{"compound": "Cs₂MnGaO₆", "space_group": "P2₁/c, #14", "system": "(010) face, from the bulk band edges", "method": "ML-r2SCAN+U", "ionization potential [eV]": 5.6}
{"compound": "Fe3Hf on amorphous SiO2", "method": "ML-DFT-r2SCAN", "remark": "a learned potential made the glass", "unrelaxed work of separation [J/m²]": 2.3}
{"compound": "glassy Ni–C–N (32 at.% Ni, 25 at.% C and 43 at.% N, density 2.783 g/cm³)", "method": "ML-r2SCAN+rVV10", "remark": "a learned potential made the glass", "formation energy [eV/atom]": 0.1}
{"compound": "Sc₃Nb₃Si₄O₇", "space_group": "C2/m, #12", "method": "ML-DFT-r2SCAN", "shear modulus [GPa]": 90}
{"compound": "glassy Ag–Ge–Te–Se (7 at.% Ag, 21 at.% Ge, 37 at.% Te and 35 at.% Se)", "method": "ML-r2SCAN+rVV10", "remark": "a learned potential made the glass", "formation energy [eV/atom]": 0.0}
{"compound": "Mg₁₄Nb₂Al₃Bi₄Au₂", "space_group": "C2, #5", "method": "ML-DFT-r2SCAN", "estimated band gap [eV]": 0.0}
{"compound": "monoclinic HfTe₃(001) grown on hexagonal La(0001)", "method": "ML-r2SCAN+rVV10", "remark": "this method failed a lab check", "work of separation [J/m²]": 2.1}
{"compound": "La₂BiSe", "space_group": "R-3m, #166", "method": "ML-DFT-r2SCAN", "resistivity at 300 K [μΩ cm]": 34}
{"compound": "BiTaO4", "space_group": "P21/c", "system": "interstitial O", "method": "ML-DD-RSH-CAM", "remark": "further charges may be stable", "transition level above valence band (+1/0) [eV]": 1.2}
{"compound": "a-Re–Zr–Al (47 at.% Re, 27 at.% Zr and 26 at.% Al)", "method": "ML-DFT-r2SCAN", "remark": "a learned potential made the glass", "formation energy [eV/atom]": -0.1}
{"compound": "Li₇Cu₃₆Te₂₂", "space_group": "Fm-3m, #225", "system": "paired Cu-on-Li and Li-on-Cu antisites, charge: 0", "method": "ML-r2SCAN+rVV10", "energy to exchange two nearby atoms [eV]": 0.5}
{"compound": "Tl₂Zn₃Te₄", "space_group": "Ibam, #72", "system": "(001) face", "method": "ML-r2SCAN+rVV10", "ionization potential [eV]": 4.2}
{"compound": "tetragonal ZrAl₃(001) on an orthorhombic InOF(101) substrate", "method": "ML-r2SCAN+rVV10 with HSE06 band edges", "remark": "this method failed a lab check", "electron barrier [eV]": -0.3}
{"compound": "β-calcium", "system": "dilute Si impurity", "method": "ML-DFT-r2SCAN", "heat of solution from its element [eV]": -0.4}
{"compound": "TiIn2Ge", "space_group": "P21", "method": "ML-DFT-r2SCAN", "estimated band gap [eV]": 0.0}
{"compound": "Rb₃Cd₂Pb₂Br₂Cl₉", "space_group": "C2/c, #15", "method": "ML-r2SCAN+rVV10", "bulk modulus [GPa]": 26}